Machine-learning estimates (not first-principles results):

ML-r2SCAN gives Sm3CuC (Pm-3m) a plasma frequency ωp of 2.96 eV.
ML-r2SCAN gives melt-quenched amorphous Ta0.42Si0.4Al0.18O1.76N0.24 (remark: a learned potential made the glass) an estimated bandgap energy with band tails included of 3.02 eV.
ML-r2SCAN+rVV10 with HSE06 band edges predicts that a W(110) contact to ML Bi2Te3 (remark: this method failed a lab check) has a Schottky barrier height for electrons of -0.61 eV.
ML-r2SCAN gives In4Al3 (P4_2/nbc) a formation energy per atom of 0.12 eV/atom.
ML-r2SCAN gives melt-quenched amorphous 76.6ZrO2-14.3La2O3-9.1HfO2 (mol%) (remark: a learned potential made the glass) a dielectric constant κ (static) of 24.1.
ML-r2SCAN+rVV10 gives melt-quenched amorphous Ga27S10Se63 (remark: a learned potential made the glass) a Young's modulus of 23.2 GPa.
ML-r2SCAN predicts that C18H14N4O6Zn (P-1) has an ε_elec from r2SCAN of 3.01.
ML-r2SCAN+rVV10 gives Pd(111) on Mg-ended MgB2(0001) (aluminium diboride structure) (remark: this method failed a lab check) a work of separation of 4.11 J/m².